Task: estimate the ML-r2SCAN result for NaCl [Fm-3m].
Answer: highest longitudinal phonon frequency at gamma 253 cm-1